README: all listed values are machine-learned estimates of what the stated method would give and should not be cited as calculations or measurements. Some random noise has been added.

Our ML-r²SCAN estimate of the film-substrate work of separation (including relaxation, with the impurity remaining on the surface where it is more stable) for Pd(001) deposited over O at a dose of 3.7e14 cm^-2 on tugarinovite-type MoO2(100) (remark: not checked against measurements) is 0.80 J/m^2.
[ML-r2SCAN+rVV10] The film-substrate work of separation (including relaxation, with the impurity remaining on the surface where it is more stable) for the Ta(110)/Al-ended 211 MAX-type Ti2AlN(0001) stack with 5.2e14 O atoms per square centimetre between the layers (remark: this method has passed no lab check, and failed one on pairs that react) is 2.4 J/m^2.
Question: For the W(110)/rock salt-type HfN(110) interface with Cl at a dose of 9.2e14 cm^-2 (remark: this method has passed no lab check, and failed one on pairs that react), what is the work of separation after relaxation in ML-r2SCAN+rVV10? Answer: 1.5 J/m^2.
Next is a film of Mg(0001) on rock salt-type LiF(110) with Mn at a coverage of 0.44 ML at the interface (remark: not checked against measurements), where ML-r²SCAN puts the relaxed work of separation at 1.0 J/m^2.
The ML-r2SCAN+rVV10 prediction for the relaxed work of separation (impurity left on the energetically preferred surface) of Y(0001) bonded to anti-CdI2-type Ta2C(01-11) with Cl at 0.50 monolayer coverage in between (remark: this method has passed no lab check, and failed one on pairs that react) is 2.27 J/m^2.
For Zn(0001) deposited over 2/3 ML of F on C-ended tungsten carbide-type WC(0001) (remark: this method has passed no lab check, and failed one on pairs that react), we find the ML-r2SCAN+rVV10 relaxed separation work (lower of the values for leaving the impurity on the film or on the substrate) to be about 1.7 J/m^2.
For Mg(0001) on anti-rutile-type Ti2N(111) with Mg at a coverage of 0.43 ML where the two meet (remark: this method has passed no lab check, and failed one on pairs that react), ML-r2SCAN+rVV10 gives the work of adhesion (energy per area to part the interface into relaxed surfaces, leaving the impurity where the energy is lower) as 1.7 J/m^2.
ML-r²SCAN predicts the work of separation for the Nb(110)-on-S-ended 211 MAX-type Ti2SC(0001) interface carrying 7.9e14 S atoms per square centimetre (remark: not checked against measurements) to be 0.2 J/m^2.
Going by ML-r2SCAN+rVV10, the relaxed separation energy per unit area for the Au(001)-on-rutile-type IrO2(110) interface carrying an amount of H equivalent to 1.11 ML (remark: this method has passed no lab check, and failed one on pairs that react) should be 0.43 J/m^2.
Within the ML-r2SCAN+rVV10 approximation, the relaxed separation work (lower of the values for leaving the impurity on the film or on the substrate) for the NiAl(110)/Y-ended aluminium diboride-type YB2(11-21) junction incorporating Zr at an areal density of 9.1 nm^-2 (remark: this method has passed no lab check, and failed one on pairs that react) takes the value about 3.0 J/m^2.
Based on ML-r2SCAN+rVV10, the separation energy per unit area (after relaxation, impurity kept on the side that minimizes the energy) for Bi(0001) on W-ended tungsten carbide-type WC(0001) with Cl at 1.14 monolayer coverage trapped beneath the film (remark: this method has passed no lab check, and failed one on pairs that react) is estimated at 0.54 J/m^2.
[ML-r2SCAN+rVV10] The separation energy per unit area (after relaxation, impurity kept on the side that minimizes the energy) for Au(111) on rutile-type IrO2(110) with P impurities at 1.3e15 cm⁻² where the two meet (remark: this method has passed no lab check, and failed one on pairs that react) is about 1.5 J/m^2.
Applied to TiAl(101) deposited over O at a coverage of 1/4 ML on Hf-ended orthorhombic perovskite-type SrHfO3(101) (remark: not checked against measurements), ML-r²SCAN gives the relaxed work of separation as about 1.2 J/m^2.
ML-r²SCAN predicts the work of separation (relaxed separated slabs minus the joined interface, per unit area, with the impurity on its preferred side) for an interface holding F at an areal density of 11.1 nm^-2 between W(110) and Si-ended 312 MAX-type Ti3SiC2(0001) (remark: not checked against measurements) to be 1.0 J/m^2.
Our ML-r²SCAN estimate of the relaxed work of separation (cost per unit area of detaching the film, with the impurity on the more favourable face) for a layer of Au(001) on a substrate of scheelite-type HfGeO4(001) with 7.7e14 B atoms per square centimetre sandwiched between them (remark: not checked against measurements) is 0.7 J/m^2.
In ML-r²SCAN, the relaxed work of separation (impurity left on the energetically preferred surface) associated with the Cu(111)/N-ended TaN(0001) (tungsten carbide type) interface after the addition of a sheet density of 7.7e14 F atoms per cm² (remark: not checked against measurements) is 0.0 J/m^2.
